Surrogate-model predictions

film of β-Ta₂N (0001) on hexagonal TaB₂ (0001) by surrogate r2SCAN+rVV10 → work of separation 7.9 J/m²
film of cubic La (111) on hexagonal Pt₂Ge (101̄1) by surrogate r2SCAN+rVV10 → work of separation 3.9 J/m²
film of orthorhombic Cs₂P₃ (111) on α-Mg₃Sb₂ (101̄1) by surrogate r2SCAN+rVV10 → work of separation 0.4 J/m²
Pt(001) on ScN(001) (rock salt structure) by surrogate r2SCAN+rVV10 (remark: this method failed its lab check) → work of separation 2.2 J/m²
GaN (112̄0)–CuAu (101) interface by surrogate r2SCAN+rVV10 (remark: this method failed its lab check) → work of separation 1.4 J/m²
film of orthorhombic MgTi₂O₅ (110) on orthorhombic Si₂N₂O (110) by surrogate r2SCAN+rVV10 → work of separation 2.1 J/m²
Pnma PtGe(001) on P63/mmc Zr2InN(0001) by surrogate r2SCAN+rVV10 → work of separation 3.8 J/m²
film of trigonal Ge₂As₂Te₅ (0001) on cubic CdS (111)A by surrogate r2SCAN+rVV10 → work of separation 0.3 J/m²